{"compound": "Au3Zn/α-Ga2O3(0001) interface", "method": "ML-r2SCAN", "interface energy [J/m²]": 0.9}
{"compound": "HfRu/Si(001) interface, with interfacial F", "method": "ML-r2SCAN", "interface energy [J/m²]": 0.2}
{"compound": "CuZn on Si(001), with segregated Cl", "method": "ML-r2SCAN", "interface energy [J/m²]": 0.9}
{"compound": "TaSi2/O-terminated diamond(111) interface", "method": "ML-r2SCAN", "interface energy [J/m²]": -3.4}